A fitted model's guesses for real and hypothetical materials:

Task: estimate the ML-HSE result for BaSr in #74.
Answer: estimated bandgap 0.00 eV

Q: What does ML-r²SCAN+rVV10 give for amorphous Se71Ga16Zn13 oxide (remark: a learned potential made the glass)?
A: The ρ is 4.30 g/cm3.

Task: estimate the ML-r²SCAN result for amorphous Sc₀.₇₂Si₀.₂₁Y₀.₀₇O₁.₆₀₅ (remark: a learned potential made the glass).
Answer: formation energy E_f -3.47 eV atom⁻¹

Task: estimate the ML-r²SCAN result for a (001)-oriented trihafnium tetranitride surface in #2.
Answer: VBM depth below vacuum 5.43 eV

Q: What does ML-r²SCAN+rVV10 give for Rb2BaThSe4 in P2/m?
A: The shear modulus is 18.3 GPa.

Q: What does ML-r²SCAN with HSE06 band edges give for a F_O center in Ba₂Y(CO₃)₂F₃ in #60 (Δμ at the growth limit of lowest defect ΔHf) (remark: further charges may be stable)?
A: The E_form (EF at midgap) is 2.24 eV.

Q: What does ML-r²SCAN give for amorphous Ta₀.₈₈Ga₀.₀₇Ti₀.₀₅O₂.₄₀₅ (remark: a learned potential made the glass)?
A: The static dielectric constant is 18.3.

Q: What does ML-r²SCAN give for a V_Mg[0] center in MgCa₂N₂ in #164 (magnesium-rich environment)?
A: The E_form is 3.49 eV.